Within ML-r²SCAN, MgCu6Al6 [Immm] is found to have a lowest plasma frequency of 4.99 eV.